ML estimates for real and hypothetical materials (not calculations):

Compound; Symmetry; Theory; Estimated electronic band gap [eV]
Sr3TeS2; C2; ML-HSE06; 2.83
rhombohedral KSeH; R3m; ML-HSE06; 3.78
monoclinic GdNi3O6; Pm; ML-HSE06; 1.28
monoclinic RbInTi(PO4)2(SO4); Cc; ML-HSE06; 4.32
tetragonal KSnNbO5; P-42_1m; ML-HSE06+D3; 4.34
orthorhombic CsGdHgS3; Cmcm; ML-HSE06; 2.97
orthorhombic K2Th2S5; Cmce; ML-HSE06; 2.12
hexagonal RbTaMoO6; P6_3mc; ML-QSGW; 5.95
orthorhombic ScIrSeS2; Pnma; ML-G0W0 with spin-orbit coupling; 1.56
Li4O3; C2/c; ML-HSE06; 5.06
monoclinic Sr3LaWN5; P2_1; ML-HSE06; 2.70
orthorhombic ReCd11As24; C222; ML-G0W0 with spin-orbit coupling; 0.53
trigonal LiAlGaZr2N5; P3m1; ML-HSE06; 2.07
rhombohedral Tl2SrMgCl6; R-3; ML-HSE06; 5.33
triclinic Cs2KNa2GaBr6; P-1; ML-HSE06; 4.38
Ca2Sn3GeSe8F4; C2/m; ML-HSE06; 1.50
monoclinic Pb2Bi2O7; C2/m; ML-GW (G0W0@r2SCAN); 1.90
monoclinic C12H18N4; P2_1/c; ML-HSE06; 4.03
monoclinic LaScNF3; C2/m; ML-HSE06; 3.62
monoclinic lithium superoxide; C2/c; ML-HSE06+D3; 2.37
CsLiPuBr5; C2/c; ML-HSE06; 3.36
monoclinic C6H7NS; Pc; ML-HSE06; 4.00
tetragonal Mn4GeSe2; I4/mmm; ML-HSE06; 1.51
cubic Li2RuNbS6; Fm-3m; ML-HSE06; 0.00
orthorhombic SrCe2EuO6; Pmn2_1; ML-HSE06; 0.85
monoclinic Sr2HgOsO8; C2/m; ML-HSE06; 1.63
rhombohedral HgGa2Te2; R-3m; ML-HSE06; 0.97
cubic B24Ga7SbP32; P-43m; ML-HSEsol; 0.60
trigonal HfGe2O6; P-31m; ML-HSE06; 5.81
cubic Rb4MgU3O12; Im-3m; ML-HSE06; 3.87
triclinic (NO2)Zr4(NO3)(AsO4)(TeO4)F11; P1; ML-HSEsol; 4.40
trigonal CsPtIO6; P312; ML-HSE06; 3.77